These calculated values have been blurred a little, so none is exact.

When a carbon dopant on a silicon site paired with a phosphorus dopant on a silicon site in zinc-blende Si0.5Ge0.5 (ordered alloy structure) (remark: C_Si–P_Si(+1) can rearrange into a lower defect; C_Si(0) can rearrange into a lower defect; P_Si(+1) can rearrange into a lower defect) is treated with approximate HSE06 hybrid DFT, the binding energy (positive if they attract) (C_Si(0) + P_Si(+1) → C_Si–P_Si(+1)) is about 0.06 eV.
Approximate HSE06 hybrid DFT puts the binding energy (positive if they attract) (Fermi level at the conduction band's bottom) for a germanium dopant on a silicon site paired with a sulfur dopant on an oxygen site in alpha-quartz SiO2 (P3221) (remark: the host may rearrange around Ge_Si–S_O(-2)) at about 1.84 eV.
For the valence offset (film less substrate) for Fm-3m PbTe(111) on P63/mmc MoSe2(0001), the approximate r2SCAN+rVV10 with HSE06 band edges value is 0.85 eV.
Note that the approximate r2SCAN+rVV10 work of separation for CuAl(10-1) [C2/m] on a Ta(111) [Im-3m] substrate is 4.53 J/m².
The approximate r2SCAN meta-GGA number for the free energy of segregation to grain boundaries of Tl in W at 900 K is -1.65 eV.
Question: For molybdenum containing dissolved lithium at 600 kelvin, what is the segregation energy at the deepest site in approximate r2SCAN meta-GGA? Answer: -1.10 eV.
Turning to B on Si's site next to P on Si's site in beta-Si3N4 (P63/m), the approximate r2SCAN meta-GGA transition level above valence band (+1/0) amounts to -0.01 eV.
What does approximate r2SCAN with HSE06 band edges give for the electron barrier of a ScAg4/Si(100) stack (remark: this method failed its lab check)? 0.2 eV.
Applied to B on Si's site next to C on Si's site in α-quartz SiO2 (P3221), approximate HSE06 hybrid DFT gives the transition level below conduction band (0/-1) as about 4.63 eV.
Evaluating the unrelaxed work of separation for a largely disordered LuNb gate on HfO2, interfacial oxygen 2 nm⁻² (remark: a learned potential made the glass) with approximate r2SCAN meta-GGA gives 4.2 J/m².
[approximate r2SCAN with HSE06 band edges] The hole barrier for a crystalline Nb3Pb gate on Al2O3, interfacial oxygen 2 nm⁻² (remark: a learned potential made the glass; doubtful) is 4.8 eV.
